Q: What does ML-r²SCAN with HSE06 band edges give for ZnSe(001) covered by NbIr (remark: this method failed a lab check)?
A: The Schottky barrier height for holes is 1.2 eV.

Task: estimate the ML-r²SCAN result for Ca3Y3SiS8 in R-3m.
Answer: ρ 3.2 g/cm^3

Task: estimate the ML-r²SCAN result for HfTa₂Sn in P2₁/m.
Answer: ratio of absorption cross-section to particle volume for a small sphere suspended in water at wavelengths of 700 to 1350 nm 5.1 μm²/μm³

Q: What does ML-r²SCAN give for InCu₂Si₁₈P₂Se₆ in P-3m1?
A: The ρ is 3.3 g/cm^3.

Task: estimate the ML-r²SCAN result for Cu₆ScAl₆ in Immm.
Answer: interband part of Im ε(ω) at a photon energy of 0.5 eV 63

Q: What does ML-HSE06+D3 give for LiGeSe₂ in P-1?
A: The estimated lowest direct bandgap is 2.2 eV.

Task: estimate the ML-r²SCAN result for RhPd₃Cu₂ in P4/mmm.
Answer: unscreened intraband plasma energy 5.7 eV

Q: What does ML-r²SCAN+U+rVV10 shifted to the HSE06 gap give for C₃H₉Cl₃MnCu₂O₂ in Pca2₁?
A: The birefringence in the long-wavelength limit is 0.04.

Task: estimate the ML-r²SCAN result for ThMoSi₄ in Pca2₁.
Answer: ratio of absorption cross-section to particle volume for a small sphere suspended in water at wavelengths of 700 to 1350 nm 3.6 μm²/μm³

Q: What does ML-r²SCAN give for MgNi₉Al₂ in P4/mmm?
A: The estimated SOC-corrected band gap is 0.0 eV.

Task: estimate the ML-r²SCAN+U result for the (1 1 1) CsCuCrF₆ surface in P-1.
Answer: direction-averaged surface stress (tensile positive) 0.3 N/m

Q: What does ML-r²SCAN give for Ba₄PdCu in P2/m?
A: The formation energy with SOC is -0.2 eV per atom.

Task: estimate the ML-r²SCAN result for a neutral vacant nitrogen site in Ti₂ThN₃ in P-3m1.
Answer: change in net spin moment caused by a single vacancy 0.00 μB

Task: estimate the ML-r²SCAN shifted to the HSE06 gap result for NbGaBiSbO₇ in Pnma.
Answer: photon energy at which the direct absorption coefficient reaches 10 μm⁻¹ 4.2 eV

Q: What does ML-r²SCAN give for Ca₂PtAl₃ in P6₃/mmc?
A: The minimum unscreened plasma energy over polarizations is 3.2 eV.

Q: What does ML-r²SCAN give for RbSr(NO₂)₃ in R3?
A: The longitudinal g_max is 92 mV m/N.